Predictions of a model fitted to DFT (not first-principles results)

| formula | symmetry | case | method | IP [eV] |
|---|---|---|---|---|
| BaMg7O8 (001) | P2/m | from the bulk band edges | ML-r2SCAN | 3.41 |
| Cs2RaAs2O4 (101) | Pbcn | from the bulk band edges | ML-r2SCAN | 3.17 |
| Cs2YSb3PdS8 (011) | Immm | from the bulk band edges | ML-r2SCAN | 4.37 |
| CuRe2NiPdO11 (01-1) | P-1 | from the bulk band edges | ML-r2SCAN+U | 7.82 |